Machine-learning estimates, not calculations

Compound  Method  Remark  Work of separation [J/m²]
P-3m1 TiTe2(0001) on P21/c LaVO4(010)  estimated r2SCAN+rVV10  this method failed a lab check: work of separation  0.25
tetragonal WB(112)/hexagonal Pm(0001)  estimated r2SCAN+rVV10  -  3.46
orthorhombic Ag₃Sn(021)/tetragonal WB(001)  estimated r2SCAN+rVV10  -  2.12
Pmmn Ag3Sn(100) on I4/mcm Ta2Si(112)  estimated r2SCAN+rVV10  -  2.51